Q: What does ML-r2SCAN+rVV10 give for Ba4ZnAl in P4/mmm?
A: The imaginary part of the dielectric constant due to interband transitions at 1.5 eV is 15.2.

Task: estimate the ML-r2SCAN result for Sr2Si2Ge3 in C2/m.
Answer: imaginary part of the dielectric constant due to interband transitions at 1.5 eV 13.3

Q: What does ML-r2SCAN+rVV10 give for Sr5Cd2Nd5F in Cmcm?
A: The imaginary part of the dielectric constant due to interband transitions at 1.5 eV is 19.7.

Task: estimate the ML-r2SCAN result for La2ZnSn3 in P63/mmc.
Answer: imaginary part of the dielectric constant due to interband transitions at 1.5 eV 27.7

Task: estimate the ML-r2SCAN result for HfTaAl6 in P4/mmm.
Answer: imaginary part of the dielectric constant due to interband transitions at 1.5 eV 20.0

Task: estimate the ML-r2SCAN result for Sc5Mn3N in P-6.
Answer: imaginary part of the dielectric constant due to interband transitions at 1.5 eV 20.0

Q: What does ML-r2SCAN give for MgAu2ZnGa in P3m1?
A: The imaginary part of the dielectric constant due to interband transitions at 1.5 eV is 14.4.

Q: What does ML-r2SCAN give for Sr24Fe2Ru in Cm?
A: The imaginary part of the dielectric constant due to interband transitions at 1.5 eV is 13.0.

Q: What does ML-r2SCAN give for Sc8Cd3Ga6Co2Pt27 in P2?
A: The imaginary part of the dielectric constant due to interband transitions at 1.5 eV is 29.9.

Task: estimate the ML-r2SCAN result for Mg2Ga4Ge in I4/mmm.
Answer: imaginary part of the dielectric constant due to interband transitions at 1.5 eV 41.2

Task: estimate the ML-r2SCAN result for TiCo6Zn5 in Cmmm.
Answer: imaginary part of the dielectric constant due to interband transitions at 1.5 eV 26.2

Task: estimate the ML-r2SCAN result for PdCoGe in C2/m.
Answer: imaginary part of the dielectric constant due to interband transitions at 1.5 eV 27.4